In3BiTe6Se12 (space group P-3, #147) by ML-r²SCAN -> r2SCAN gap without the coupling 0.76 eV
K2ThGe2O6 (space group C2/m, #12) by ML-r²SCAN -> r2SCAN gap without the coupling 4.19 eV
barium fluorozirconate (BaZrF6) (space group R-3m, #166) by ML-r²SCAN -> r2SCAN gap without the coupling 7.23 eV
strontium zinc oxysulfide (SrZnOS) (space group Cmcm, #63) by ML-r²SCAN -> r2SCAN gap without the coupling 2.94 eV